Formula & Functional & Remark & Static dielectric constant ε_0 \\
\hline
a-Y₀.₅Si₀.₅Ox & ML-r²SCAN & a learned potential made the glass & 10.9 \\
amorphous phosphorus tungsten oxynitride (P₀.₇₆W₀.₂₄O₀.₇₆N₁.₂₄) & ML-r²SCAN & a learned potential made the glass & 9.6 \\
amorphous B69Al18Zn13 oxide & ML-r²SCAN & a learned potential made the glass & 5.21 \\
a-Ge₀.₅₉As₀.₂₄Te₀.₁₇ & ML-r²SCAN & a learned potential made the glass & 25.0 \\
a-Nb₀.₄₄Zr₀.₃₆Bi₀.₂Ox & ML-r²SCAN & a learned potential made the glass & 24.7 \\
a-Hf₀.₅₄Zr₀.₂₅Al₀.₂₁Ox & ML-r²SCAN & a learned potential made the glass & 18.4 \\
a-Hf₀.₅₉Si₀.₂₄Ta₀.₁₇Ox & ML-r²SCAN & a learned potential made the glass & 13.7 \\
amorphous hafnium magnesium oxynitride (Hf₀.₅₇Mg₀.₄₃O₁.₂₈₃N₀.₁₉₂) & ML-r²SCAN & a learned potential made the glass & 17.1 \\
amorphous silicon boron oxynitride (Si₀.₅₆B₀.₄₄O₀.₉₈₅N₀.₅₃) & ML-r²SCAN & a learned potential made the glass & 4.63 \\
a-Sn₀.₇₃Ga₀.₂₃B₀.₀₄Ox & ML-r²SCAN & a learned potential made the glass & 13.8 \\
amorphous Ge36As19Se45 & ML-r²SCAN & a learned potential made the glass & 14.6 \\
amorphous tin gallium indium oxide (Ga/(Sn+Ga+In) = 0.41, In/(Sn+Ga+In) = 0.18) & ML-r²SCAN & a learned potential made the glass & 13.9 \\
a-Mg₀.₆₆Ta₀.₁₃P₀.₁₃La₀.₀₈Ox & ML-r²SCAN & a learned potential made the glass & 12.1 \\
a-ZnMgOx (Zn:Mg = 93:7) & ML-r²SCAN & a learned potential made the glass & 11.7 \\
a-YAlOx (Y:Al = 68:32) & ML-r²SCAN & a learned potential made the glass & 15.5 \\
a-Si₀.₅₂W₀.₂₁B₀.₁₄Al₀.₁₃Ox & ML-r²SCAN & a learned potential made the glass & 4.95 \\
a-Ta₀.₆₁Hf₀.₃₉Ox & ML-r²SCAN & a learned potential made the glass & 18.3 \\
amorphous Ba47Ta29W24 oxide & ML-r²SCAN & a learned potential made the glass & 12.2 \\
amorphous Ge36As20Sb3Se41 & ML-r²SCAN & a learned potential made the glass & 16.6 \\
amorphous Pb49Al35Ti16 oxide & ML-r²SCAN & a learned potential made the glass & 16.9 \\
a-Si₀.₆La₀.₃₂Al₀.₀₈Ox & ML-r²SCAN & a learned potential made the glass & 10.1 \\
a-Si₀.₇₇Al₀.₁₆Ti₀.₀₇Ox & ML-r²SCAN & a learned potential made the glass & 4.58 \\
a-Ta₀.₄₉Ti₀.₂₃Ge₀.₂₁Hf₀.₀₇Ox & ML-r²SCAN & a learned potential made the glass & 16.5 \\
amorphous Ga59Ta41 oxide & ML-r²SCAN & a learned potential made the glass & 13.1 \\